Within ML-r2SCAN+rVV10, Te$_{0.59}$As$_{0.26}$W$_{0.15}$ glass (remark: a learned potential made the glass) is found to have a density of 5.97 g/cc.
Within ML-r2SCAN+rVV10, Te$_{0.67}$Se$_{0.17}$Al$_{0.16}$ glass (remark: a learned potential made the glass) is found to have a density of 5.13 g/cc.
Within ML-r2SCAN+rVV10, silicon aluminum boron oxynitride glass (Si$_{0.9}$Al$_{0.05}$B$_{0.05}$O$_{0.799}$N$_{0.767}$) (remark: a learned potential made the glass) is found to have a density of 2.69 g/cc.
Si$_{0.49}$Te$_{0.32}$In$_{0.19}$ glass was studied in ML-r2SCAN+rVV10 (remark: a learned potential made the glass), where its density equals 4.56 g/cc.
Within ML-r2SCAN, non-crystalline Fe$_{0.69}$Hf$_{0.17}$Nb$_{0.14}$ (remark: a learned potential made the glass) is found to have a density of 9.54 g/cc.
Al$_{0.54}$Y$_{0.36}$Hf$_{0.1}$O$_{1.55}$ glass was studied in ML-r2SCAN+rVV10 (remark: a learned potential made the glass), where its density equals 4.73 g/cc.
Bi$_{0.47}$Zn$_{0.36}$Sn$_{0.17}$O$_{1.41}$ glass was studied in ML-r2SCAN+rVV10 (remark: a learned potential made the glass), where its density equals 7.48 g/cc.
Sb$_{0.43}$Te$_{0.35}$Si$_{0.22}$ glass was studied in ML-r2SCAN+rVV10 (remark: a learned potential made the glass), where its density equals 5.27 g/cc.
Within ML-r2SCAN+rVV10, Se$_{0.44}$Ge$_{0.22}$As$_{0.22}$Te$_{0.12}$ glass (remark: a learned potential made the glass) is found to have a density of 4.55 g/cc.
amorphous S19Nb15Se66 was studied in ML-r2SCAN+rVV10 (remark: a learned potential made the glass), where its density equals 4.03 g/cc.
Within ML-r2SCAN+rVV10, Mg$_{0.39}$Sn$_{0.28}$Zn$_{0.23}$In$_{0.1}$O$_{1.33}$ glass (remark: a learned potential made the glass) is found to have a density of 5.34 g/cc.
non-crystalline Fe$_{0.46}$B$_{0.36}$Ni$_{0.18}$ was studied in ML-r2SCAN (remark: a learned potential made the glass), where its density equals 7.23 g/cc.
amorphous Co68La32 oxide was studied in ML-r2SCAN+rVV10 (remark: a learned potential made the glass), where its density equals 5.99 g/cc.
Within ML-r2SCAN+rVV10, amorphous Ga44In29Ge27 oxide (remark: a learned potential made the glass) is found to have a density of 5.50 g/cc.
amorphous Co77Ni16Hf7 was studied in ML-r2SCAN (remark: a learned potential made the glass), where its density equals 9.68 g/cc.
Within ML-r2SCAN+rVV10, amorphous Sn53Ge47 oxide (remark: a learned potential made the glass) is found to have a density of 5.43 g/cc.